Please note that all values here are machine-learned estimates of the indicated method's results, not actual calculations or measurements. Some random noise has been added.

The defect-pair binding energy (all species neutral, positive for attraction) for a complex of Au on the Ge sublattice and the As_Si substitutional defect at nearest-neighbour separation in SiGe (F-43m), according to ML-estimated HSE06, is 1.2 eV.
The ML-estimated r2SCAN value of the dopant segregation energy (positive if the dopant prefers the semiconductor interior to every interface site) for the VGe2/SiGe(001) interface with one Nb atom in an interstitial position (remark: an idealized interface) is -2.6 eV.
[ML-estimated r2SCAN] The bulk-to-interface transfer energy (dopant energy at the best interface site minus that in the semiconductor) for an extra Sc atom between lattice sites at an interface site in the TaB2/Si(111) stack (remark: an idealized interface) is -2.3 eV.
Note on a complex of Mn on the Hf sublattice and C at a site normally held by O at nearest-neighbour separation in HfSiO4 (I41/amd) (remark: all defects neutral): pairwise binding energy with ML-estimated HSE06 is 3.04 eV.
For a single Zr interstitial next to one Te atom in place of a host O atom in bixbyite Sc2O3, the pairing energy (isolated neutral defects minus neutral pair, positive if bound) expected from ML-estimated HSE06 is 1.1 eV.
The ML-estimated r2SCAN functional places the relaxed separation energy per unit area for Pb(001) bonded to Si-ended A15-type Mo3Si(110) with 4.0 C atoms per square nanometre in between (remark: not checked against measurements) at 0.92 J/m².
Our ML-estimated HSE06 estimate of the binding energy for one S atom in place of a host Si atom and substitutional vanadium on the Si site side by side in Si (remark: all defects neutral) is 1.6 eV.
With the ML-estimated HSE06 functional, the neutral binding energy (referenced to the two isolated neutral defects, positive if pairing is favoured) for Hf substituting for Ge as a nearest neighbour of one Mg atom in place of a host Ge atom in SiGe (F-43m) works out to 0.8 eV.
In ML-estimated HSE06, the defect binding energy (pair and separate parts all uncharged, positive means bound) associated with the nearest-neighbour configuration of one Hf atom in place of a host Si atom and Br substituting for Ge in SiGe (F-43m) is 2.3 eV.
Estimated interfacial dopant segregation energy for Te on the Si sublattice at the boundary between Si(001) and a film of Ta2Co (relaxed from COD 1524529) (remark: an idealized interface) (ML-estimated r2SCAN): -1.5 eV.
For a pair of adjacent defects in silicon comprising one Sb atom in place of a host Si atom and Zn occupying one Si site, the neutral-pair binding energy at the ML-estimated HSE06 level of theory is 1.9 eV.
